However they are worded, all statements below give machine-learned estimates of the named method's results, not calculations or measurements. Some random noise has been added.

ML-predicted r2SCAN meta-GGA relaxed film-substrate work of separation for an overlayer of TiN (001) on WC-terminated W2C (110) (ζ-Fe2N structure) with 1.1e15 chromium atoms per square centimetre at the buried interface (remark: not checked against measurements): 2.6 J/m^2.
Note on La on Cd's site next to interstitial Li in zinc-blende CdTe (F-43m): pair binding energy for neutral pair from neutral constituents (energy cost of separating the pair) with ML-predicted HSE06 hybrid DFT is about 0.71 eV.
The short answer is that the ML-predicted HSE06 hybrid DFT total binding energy (energy released on assembling the neutral cluster from isolated neutral defects) for a vacancy whose nearest neighbours include one Si and one Be in diamond-cubic Ge (Fd-3m) is about 0.52 eV.
For a system consisting of a Mn interstitial next to a substitutional Cu impurity at the Ga site in 3C-gallium(III) phosphide, the ML-predicted HSE06 hybrid DFT E_bind (> 0 is attractive) for neutral defects is 2.9 eV.
Using ML-predicted r2SCAN meta-GGA, we find that the segregation energy (energy change on moving the dopant from inside the semiconductor to its most stable interface site) for a single chromium interstitial at the Si (111) face beneath a layer of ReSi (relaxed from COD 4124670) (remark: an idealized interface) is -1.8 eV.
Density functional theory with ML-predicted r2SCAN meta-GGA puts the work of separation (relaxed separated slabs minus the joined interface, per unit area, with the impurity on its preferred side) for the Pt (111)/Pt-terminated PtCoO2 (0001) (delafossite structure) boundary decorated with zirconium at an areal density of 8.3 nm^-2 (remark: not checked against measurements) at about 5.08 J/m^2.
The value we adopt for the ML-predicted HSE06 hybrid DFT pair binding energy for neutral defects (positive = bound) of a Bi substitutional on Ga paired with the Ni interstitial in alpha-GaN is 0.9 eV.
At the ML-predicted r2SCAN meta-GGA level, the segregation energy (final minus initial energy as the dopant leaves the semiconductor interior for the best interface site) for LuSi (CrB type) on SiGe (001) with the Pd_i defect at the interface (remark: an idealized interface) is -1.1 eV.
In the ML-predicted r2SCAN meta-GGA description of an interface holding a sheet density of 1.1e15 carbon atoms per cm² between Na (110) and BaO (001) (rock salt structure) (remark: not checked against measurements), the relaxed work of separation (cost per unit area of detaching the film, with the impurity on the more favourable face) is about 0.2 J/m^2.
As for the manganese-oxygen pair (MnGe–OSi) in zincblende SiGe (F-43m, chemically ordered alloy), the binding energy (positive if they attract) (between neutral defects) with ML-predicted HSE06 hybrid DFT comes out at 2.2 eV.
ML-predicted r²SCAN+rVV10 predicts the relaxed adhesion energy (work per area to split the interface, minimized over which surface keeps the impurity) for the Ag (111)-on-ZrO2 (001) (tetragonal zirconia structure) interface carrying 0.56 ML of aluminum (remark: this method failed a lab check: a work of adhesion's change between two substrates) to be about 1.32 J/m^2.
In this work, the bulk-to-interface segregation energy for one silver atom in an interstitial position at the plane of contact between amorphous Hf0.6Mg0.4O1.6 and Si (001) (remark: an idealized interface; a learned potential made the glass) at the ML-predicted r2SCAN meta-GGA level is -1.75 eV.
Note that the ML-predicted HSE06 hybrid DFT total complex binding energy (summed formation energies of the neutral constituents minus that of the neutral cluster) for a monovacancy with one Ga and two P substituted in its first shell in Si-I is about 4.77 eV.
If ML-predicted r2SCAN meta-GGA is used for substitutional carbon at the boundary between Si (110) and a film of NiSi2 (fluorite type) (remark: an idealized interface), the resulting bulk-to-interface transfer energy (dopant energy at the best interface site minus that in the semiconductor) is about 0.08 eV.
ML-predicted HSE06 hybrid DFT E_b (neutral defects, positive means attraction) for Bi on As's site next to C on In's site in CuAu-I ordered InGaAs2 (P-4m2, an ordered alloy): 0.7 eV.
We report the ML-predicted r²SCAN+rVV10 interfacial work of separation for the Al (111)/B-terminated HfB2 (0001) (aluminium diboride structure) boundary decorated with 5.0 atoms/nm² of carbon (remark: this method has passed no lab check, and failed one on pairs that react) as 2.93 J/m^2.
If you need the binding energy (positive if they attract) (between neutral defects) for a C–Pd defect pair (CGe–PdGe) in zinc blende Si0.5Ge0.5 (long-range-ordered alloy), ML-predicted HSE06 hybrid DFT gives 0.2 eV.
